Machine-learning estimates, not calculations

## Pm-3m LaPd3(111) on P-3m1 Ba5Nb4O15(0001)
ML-estimated r²SCAN+rVV10 results
remark: this method failed a lab check: work of separation
work per unit area to separate the interface into two free surfaces: 1.58 J/m^2